Estimated by a model fitted to DFT

surrogate DFT-HSE06 predicts that a B–Zr defect pair (BHf–ZrHf) in monoclinic HfO2 (remark: shallow levels aren't counted) has a transition level below conduction band (+1/0) of 5.05 eV. ML-predicted DFT-HSE06 gives a Ca–vacancy defect pair (CaIn–VIn) in bixbyite In2O3 (remark: shallow levels aren't counted) a transition level below conduction band (+1/0) of 1.62 eV. estimated DFT-HSE06 predicts that a vacancy–vacancy defect pair (VN–VSi) in β-N4Si3 (remark: shallow levels aren't counted) has a transition level below conduction band (+2/+1) of 5.25 eV.